# Neural-network predictions (not calculations)

According to ML-DFT (r2SCAN), Zr2Ni2Ga (P4/mbm) has a plasma frequency of 3.82 eV. At the ML-DFT (r2SCAN) level, Ti3VRh2 (Cmmm) shows a plasma frequency of 2.91 eV. At the ML-DFT (r2SCAN) level, Ti4FeCo3 (P4/mmm) shows a plasma frequency of 4.11 eV. According to ML-DFT (r2SCAN), VNi3Rh (Cm) has a plasma frequency of 3.14 eV. According to ML-DFT (r2SCAN), Sr3Ga4Co3Ir (P-42m) has a plasma frequency of 1.87 eV. At the ML-DFT (r2SCAN) level, Hf15TaIr2Au3 (Cmmm) shows a plasma frequency of 2.61 eV. According to ML-DFT (r2SCAN), Ni8MoSi2 (Immm) has a plasma frequency of 2.88 eV. At the ML-DFT (r2SCAN) level, Ca2YInPt2 (P31m) shows a plasma frequency of 3.37 eV. At the ML-r²SCAN+rVV10 level, CeNdS2 (R3) shows a plasma frequency of 2.49 eV. According to ML-DFT (r2SCAN), SrScZn2Ti4 (Amm2) has a plasma frequency of 1.79 eV. According to ML-r²SCAN+rVV10, Y4CS2 (Cmmm) has a plasma frequency of 2.97 eV. At the ML-DFT (r2SCAN) level, V3W2Mo3 (Pmmm) shows a plasma frequency of 6.90 eV. At the ML-r²SCAN+rVV10 level, Y6BiSi2S3 (C2/m) shows a plasma frequency of 3.07 eV. At the ML-DFT (r2SCAN) level, CrFeCo14 (Im-3m) shows a plasma frequency of 5.19 eV. According to ML-r²SCAN+rVV10, CdSnGeAsP (P1) has a plasma frequency of 0.57 eV. According to ML-DFT (r2SCAN), AlIr4Pt4Rh (P-43m) has a plasma frequency of 5.27 eV. According to ML-DFT (r2SCAN), Ca3Fe7Ga2 (R-3m) has a plasma frequency of 2.37 eV. According to ML-DFT (r2SCAN), CaHgCd2 (P-6) has a plasma energy in r2SCAN of 4.66 eV. At the ML-DFT (r2SCAN) level, Mg2Rh2Zn (P4/mbm) shows a plasma frequency of 3.94 eV. According to ML-r²SCAN+rVV10, MnSbTe (P21/c) has a plasma frequency of 2.27 eV. At the ML-DFT (r2SCAN) level, Co6CuAs4 (P-6m2) shows a plasma frequency of 2.04 eV. According to ML-DFT (r2SCAN), Zr2Ni6In (C2/m) has a plasma frequency of 3.06 eV. At the ML-DFT (r2SCAN) level, Ba7SrAg8Sb16 (R-3m) shows a plasma frequency of 2.76 eV. At the ML-DFT (r2SCAN) level, Co5Si3 (Im-3m) shows a plasma frequency of 3.72 eV. According to ML-DFT (r2SCAN), PdMg12Sb3 (P4/mmm) has a plasma frequency of 4.29 eV. At the ML-DFT (r2SCAN) level, Mn2Nb2Al3Fe7Pt (P-3m1) shows a plasma frequency of 2.13 eV. According to ML-DFT (r2SCAN), Ti3Mo2Pd (P4/mmm) has a plasma frequency of 4.77 eV. At the ML-DFT (r2SCAN) level, ZrTi3Co2 (Cmcm) shows a plasma frequency of 2.52 eV. At the ML-DFT (r2SCAN) level, Ti5Cr3In4Ge6Ir3 (I-4m2) shows a plasma frequency of 1.70 eV. At the ML-DFT (r2SCAN) level, Ni8Te2P (C2/m) shows a plasma frequency of 3.30 eV. At the ML-DFT (r2SCAN) level, ScMnN (Cmcm) shows a plasma frequency of 2.43 eV. At the ML-DFT (r2SCAN) level, Sc4Ir2Ag (R-3m) shows a plasma frequency of 3.70 eV.